- 1L-arsenene/NiSi2(111) interface: ML-r2SCAN+rVV10 unrelaxed work of separation 0.73 J/m²
- Y6PtP2S3 (space group C2/m), (001) surface: ML-RPBE adsorption energy of H by RPBE -0.74 eV
- In(101) coating on wolframite-type ZnWO4(010): ML-r2SCAN+rVV10 (remark: this method failed a lab check) work of separation 0.48 J/m²
- Y2O2S (space group P-3m1), neutral Y vacancy, Y-rich: ML-r²SCAN defect formation energy 12.29 eV
- NaBiSe2 (space group C2/c): ML-r²SCAN mean electron mass 0.224 m_e
- orthorhombic La2TiO5, oxygen-site vacancy: ML-DD-RSH-CAM (remark: further charges may be stable) transition level above valence band (+1/0) 5.17 eV
- Ca2MgCl6 (space group P-3), (0001) surface: ML-r2SCAN+rVV10 surface energy 0.12 J/m2
- (01-12)-oriented Ti7Rh surface (space group R-3m): ML-r²SCAN work function 3.57 eV
- GaAs0.75P0.25/Ge on GaAs(001): ML-HSE06 + spin-orbit coupling (remark: this method failed a lab check) hole barrier from the first layer into the second -0.64 eV
- melt-quenched amorphous Si35Ga6S44Se15: ML-r2SCAN+D3 (remark: a learned potential made the glass) formation energy -0.48 eV/atom
- La3Mg18U2ReGe16 (space group P4/mmm), U and Re on each other's sites, charge: 0: ML-r²SCAN energy to exchange two nearby atoms 1.73 eV
- YMnIn (space group P4/nmm), (103) surface: ML-r²SCAN work function 3.82 eV
- (01-11)-oriented IrPt3Sb4 surface (space group P-3m1): ML-r²SCAN work function 4.70 eV
- Na3SrMnN3 (space group Cc): ML-r²SCAN hole mass 6.3 m_e
- MgGeSbP (space group I212121): ML-r²SCAN electronic permittivity by r2SCAN 10.9
- Bi6TeO12 (space group R-3), bismuth self-interstitial, in the growth that favours it most: ML-r2SCAN+rVV10 with HSE06 band edges (remark: further charges may be stable) formation energy with Fermi level in mid gap 3.74 eV